Estimates, from a fitted model

For each compound: ML-estimated bulk modulus [GPa]; ML-estimated thermal conductivity k [W/(m K)]
GaOF | 130 12.8
CrSbO<sub>3</sub> | 110 3.18
MnAgP | 80 2.04
Fe<sub>6</sub>SeS<sub>3</sub> | 90 2.37
BaFe<sub>2</sub>Sn<sub>9</sub> | 58 4.68
Li<sub>2</sub>S<sub>2</sub>O<sub>7</sub> | 28 1.93
Ca<sub>2</sub>AsNO<sub>3</sub> (Pnma, #62) | 80 2.73
Zr<sub>2</sub>C<sub>3</sub> | 210 24.7
Al0.9Ga0.1BW | 250 27.2
Na<sub>4</sub>SnCl<sub>6</sub> | 21 0.75
GdGeO<sub>3</sub> | 130 5.3
Fe<sub>0.4</sub>Mn<sub>0.6</sub>Si<sub>2.33</sub> | 160 6.8
BaNaTb<sub>2</sub>Cr<sub>2</sub>Sb<sub>7</sub> | 51 2.47
LaClO<sub>4</sub> | 59 2.32
MoBrO | 36 6.8
Ba<sub>0.42</sub>Ni<sub>4</sub>Sb<sub>5.8</sub>Sn<sub>6.2</sub> | 90 21.6
Er<sub>2</sub>GeO<sub>5</sub> | 100 3.56
PAgO<sub>2</sub> | 41 1.28
H9SbSn3 | 10 2.80
AlN<sub>0.8</sub>As<sub>0.2</sub> | 160 15.5
AsW<sub>4</sub>O<sub>14</sub> | 90 2.76
Bi<sub>2</sub>Te<sub>2.25</sub>Se<sub>0.75</sub> | 38 1.07
Zr<sub>0.6</sub>Ta<sub>0.4</sub>C<sub>0.98</sub> | 260 32.6
CuPbO<sub>3</sub> | 54 3.78
Cs<sub>7</sub>Sn<sub>2</sub>Br<sub>15</sub> | 10 0.365
Lu<sub>2</sub>Pd<sub>2</sub>O<sub>7</sub> | 210 4.98
Mg<sub>0.95</sub>Bi<sub>0.05</sub> | 37 52
La<sub>2</sub>Mo<sub>4</sub>Pb<sub>2</sub>O<sub>13</sub> | 130 2.25
BaZn<sub>3</sub>P<sub>2</sub>H<sub>2</sub>O<sub>10</sub> | 71 1.74
Cs<sub>3</sub>Sc<sub>4</sub>Zn<sub>6</sub>Ga<sub>3</sub>O<sub>18</sub> | 110 3.04
CaAs<sub>2</sub> | 46 2.04
Ba<sub>0.42</sub>Hf<sub>4.7</sub>Sb<sub>7.3</sub>Co<sub>4</sub> | 110 3.26